Learned estimates of DFT results for materials that may not exist

ML-hybrid DFT (HSE06) run on TaSeCl₃ (P2/c, no. 13) finished: estimated electronic band gap = 2.04 eV
ML-DFT (r2SCAN) run on Tl₄BaS₇ (Pmn2₁, no. 31) finished: average LTC at 300 K excluding isotope scattering, from r2SCAN Boltzmann transport calculations = 0.36 W m-1 K-1
ML-DFT (r2SCAN) run on amorphous Hf75Fe15Zr10 oxide (remark: a learned potential made the glass) finished: εs = 19.5
ML-r²SCAN+rVV10 with HSE06 band edges run on cubic RbCl (100)/orthorhombic SrCaSi (101) junction finished: VBO (RbCl − SrCaSi) = -5.29 eV
an ML model of a dielectric-dependent hybrid + spin-orbit coupling run on β-(Al₀.₁₂₅Ga₀.₈₇₅)₂O₃–β-Al₀.₇₅In₀.₅Ga₀.₇₅O₃ heterointerface, (010) orientation, at the in-plane lattice constant of β-Al₀.₂₅In₀.₂₅Ga₁.₅O₃ (remark: this method failed a lab check) finished: VBO (β-Al₀.₂₅Ga₁.₇₅O₃ − β-Al₀.₇₅In₀.₅Ga₀.₇₅O₃) = 0.02 eV
ML-r²SCAN+rVV10 run on CdUO₄ (cadmium monouranate) (Cmmm, no. 65) finished: mh* = 2.11 m_e
ML-DFT (r2SCAN) run on a-SiO₂/(Tl,Y)Ox/a-HfO₂ (Tl:Y = 75:25 in the interlayer) (remark: a learned potential made the glass; this method failed a lab check; the HfO2 is largely crystalline) finished: threshold voltage shift = -1.024 V
ML-r²SCAN+rVV10 run on Ga₀.₀₇Te₀.₉₃ glass (remark: a learned potential made the glass) finished: formation energy E_f = 0.06 eV per atom
ML-DFT (r2SCAN) run on bcc elemental chromium, dilute Sb impurity finished: solution energy E_sol (elemental solute reference) = 1.21 eV
ML-DFT (r2SCAN) run on zirconium in titanium at 500 K finished: grain boundary segregation free energy = -0.17 eV
ML-DFT (r2SCAN) run on LaNiAgSi2 (P3m1) finished: modulus of rigidity = 54 GPa
ML-DFT (r2SCAN) run on Hf₅ScC₄ (C2/m, no. 12) finished: electrical resistivity at 300 K = 60 μΩ-cm
ML-DFT (r2SCAN) run on Nb₉Si₇Sn₃Ge₄ (Pnma, no. 62) (remark: without LO-TO splitting) finished: maximum zone-center phonon frequency (no LO-TO splitting) = 387 cm^-1
ML-r²SCAN+rVV10 run on Sr₃Ga₂B₄S₈O₄ (Cc, no. 9) finished: effective mass of electrons = 1.00 m_e
ML-r²SCAN+rVV10 run on amorphous Ni78Si22 oxide (remark: a learned potential made the glass) finished: formation energy E_f = -1.96 eV per atom
ML-r²SCAN with HSE06 band edges run on YSc₃O₆ (P2₁/m, no. 11), substitutional Ca impurity at the Sc site, in the growth environment that most promotes this defect (remark: further charges may be stable) finished: defect formation energy at mid-gap = 0.24 eV
ML-DFT (r2SCAN) run on YIr/Si (001) Schottky contact, with Bi segregated at the interface finished: specific interface energy γi = 0.05 J m-2
ML-HSE06 + spin-orbit coupling run on Al0.125Ga0.875P/Al0.875Ga0.125As0.875Sb0.125 on AlP(110) (remark: this method failed a lab check) finished: CBO (Al₀.₈₇₅Ga₀.₁₂₅As₀.₈₇₅Sb₀.₁₂₅ − Al₀.₁₂₅Ga₀.₈₇₅P) = -0.60 eV
ML-r²SCAN+rVV10 with HSE06 band edges run on cubic Pt (100)/cubic BeS (110) stack (remark: this method failed a lab check) finished: n-type Schottky barrier height = 1.90 eV
ML-hybrid DFT (HSE06) run on MgV3O8 (P21/c) finished: electronic dielectric constant = 4.20
ML-DFT (r2SCAN) run on germanium lanthanum magnesium oxynitride glass (La/(Ge+La+Mg) = 0.34, Mg/(Ge+La+Mg) = 0.19, N/(N+O) = 0.34) (remark: a learned potential made the glass) finished: estimated band gap Eg including band-tail states = 2.85 eV
ML-HSE06 with spin-orbit coupling where it matters, averaged at 300 K, over all directions run on ordered RbCuSe₀.₅S₀.₅ (P3, no. 143) finished: average hole effective mass (HSE06) = 1.15 m_e
ML-DFT (r2SCAN) run on GdB₂/Cd₂SeTe (110) Schottky contact finished: specific interface energy γi = -0.03 J m-2
ML-DFT (r2SCAN) run on NbPd3Te (Pmmn) finished: plasma frequency = 3.35 eV